Surrogate-model predictions

hafnon, HfSiO4, Y substituting for Hf next to a V_Hf vacancy | ML-predicted HSE06 (remark: shallow levels aren't counted) | transition level above valence band (0/-1): 1.22 eV
monoclinic HfO2, F_O-Ni_i complex | ML-HSE06 | neutral-state association energy: 0.76 eV
anatase (TiO2), Y substituting for Ti immediately neighbouring Te on the O sublattice | estimated HSE06 (remark: shallow levels aren't counted) | transition level above valence band (+5/+3): 1.54 eV
4H-SiC, single Te atom replacing Si directly beside a single Te atom replacing C | ML-predicted HSE06 | binding energy of the +1 complex: 0.76 eV